tetragonal Ba2 Ca1 Cr1 O6 [I-42m] was studied in ML-r2SCAN, where its elastic constant (C11) equals 151 GPa.